Properties predicted by machine learning

ML-r2SCAN+rVV10 run on In4MgAgSe8 in R3m finished: width of the hyperbolic frequency range = 0.00 eV